# Values estimated by a neural network for possibly hypothetical materials (not first-principles results)

formula	space group	system	functional	remark	result
β-Al0.5In0.5GaO3/β-Ga2O3 heterostructure, strained to β-AlGaO3 (−201)	-	-	an ML model of a dielectric-dependent hybrid with spin–orbit coupling	this method failed a lab check	E_c(second layer) - E_c(first layer) 0.01 eV
bilayer ZrGeTe4	-	-	ML-r2SCAN+rVV10	this method failed a lab check	reversible work of separation per unit interface area 0.347 J/m²
ZrBi on 4H-SiC(000-1)	-	-	ML-r²SCAN	-	interfacial energy γ 1.56 J/m²
Au(110) (Fm-3m) on top of NaTlO2(10-14) (R-3m)	-	-	ML-r2SCAN+rVV10 with HSE06 band edges	this method failed a lab check	n-type Schottky barrier -0.17 eV
6H SiC(0001)B deposited on ScAlO3(100) (Pnma)	-	-	ML-r2SCAN+rVV10	this method failed a lab check	work of separation (WoS) 2.45 J/m²
In0.75Al0.1875Ga0.0625As/AlAs heterostructure, strained to GaSb (001)	-	-	ML-HSE06 with spin–orbit coupling	this method failed a lab check	E_c(second layer) - E_c(first layer) 0.57 eV
Pd(111)/WSi2N4 monolayer	-	-	ML-r2SCAN+rVV10	-	work of adhesion W_adh for rigid separation 0.62 J/m²
VRh5Ca6	Pmc21	(310) surface	ML-r²SCAN	-	r²SCAN adsorption energy of N -1.19 eV
a-TeAlOx (Te:Al = 84:16)	-	-	ML-r2SCAN with HSE06's shift	a learned potential made the glass; this method failed a lab check	estimated Tauc band gap 3.65 eV
Rb2Y2B2P4O16(OH)2	P1	-	ML-HSE06	-	estimated energy gap 7.27 eV
(2 1 1)-oriented AuCa4FrSi2 surface	I4/mcm	-	ML-r²SCAN	-	workfunction 2.39 eV
Bi4Lu6S6Se9	Imm2	As_Se	ML-r2SCAN+rVV10 with HSE06 band edges	further charges may be stable	E(0/-) - E_VBM 0.25 eV
C2CaMnO6	P-3	neutral V_Mn, in the manganese-rich limit	ML-r2SCAN+U	-	E_f 5.46 eV
InSb/In0.75Ga0.25As0.3125P0.6875 heterostructure, strained to InP (110)	-	-	ML-HSE06 with spin–orbit coupling	this method failed a lab check	E_v(first layer) - E_v(second layer) 1.45 eV
Be2ThB2O7	Pmn21	-	ML-HSE06	-	estimated energy gap 6.70 eV
P(010) (Cmce) on Mg3Sb2(0001) (P-3m1)	-	-	ML-r2SCAN+rVV10 with HSE06 band edges	-	E_v(film) - E_v(substrate) -0.33 eV
barium fluoride (BaF2)	Fm-3m	H_i, defect formation energy minimized over growth conditions	ML-r2SCAN with HSE06 band edges	further charges may be stable	formation energy with the Fermi level at midgap 1.40 eV
Mo2C on diamond(111)	-	-	ML-r2SCAN with HSE06 band edges	this method failed a lab check	n-type Schottky barrier 4.31 eV
GaAs0.0625P0.375Sb0.5625/InPSb (18.75% Sb) heterostructure, strained to Ge (001)	-	-	ML-HSE06 with spin–orbit coupling	this method failed a lab check	E_c(second layer) - E_c(first layer) -0.52 eV
a-Ga–Sb–S (8 at.% Ga, 58 at.% Sb and 34 at.% S)	-	-	ML-r2SCAN+rVV10	a learned potential made the glass	Young's modulus 30.3 GPa
OZnZr2	Cmcm	neutral V_Zn, in the zinc-rich limit	ML-r²SCAN	-	E_f 2.04 eV
NH4AlBP2O8(OH)	P21/c	-	ML-r²SCAN	-	electron band mass 0.54 m_0
PbSnO3/KTaO3 heterostructure, strained to Ba0.5Sr0.5ZrO3 (001)	-	-	an ML model of a dielectric-dependent hybrid with spin–orbit coupling	this method failed a lab check	E_c(second layer) - E_c(first layer) 0.16 eV
IN8Te7Zr16	P-6m2	-	ML-r²SCAN	-	shear modulus G 81 GPa
Co(10-10)/antimonene monolayer	-	-	ML-r2SCAN+rVV10	-	work of adhesion W_adh for rigid separation 2.33 J/m²
amorphous silicon zirconium hafnium oxide (Zr/(Si+Zr+Hf) = 0.36, Hf/(Si+Zr+Hf) = 0.27)	-	-	ML-r2SCAN+rVV10	a learned potential made the glass	gravimetric density 5.24 g/cm³
AsCaFeO	C2/m	-	ML-r²SCAN	-	E_form -1.57 eV atom⁻¹
NPr3S3	Pnma	neutral V_N, in the nitrogen-rich limit	ML-r²SCAN	-	E_f 3.01 eV
Fr2TcI6	Fm-3m	-	ML-r2SCAN+rVV10	-	m_h 1.35 m_0
amorphous germanium zirconium oxide (Zr/(Ge+Zr) = 0.45)	-	-	ML-r2SCAN with HSE06's shift	a learned potential made the glass; this method failed a lab check	estimated Tauc band gap 5.13 eV
Al3GaP4	P-43m	Al vacancy migration, ion charge: 3, path: the easiest	ML-HSE06 on a learned potential's paths	-	E_mig 1.83 eV
a-SiO2 with a LuRu metal gate	-	-	ML-r²SCAN	a learned potential made the glass	work of adhesion W_ad for rigid separation 2.27 J/m²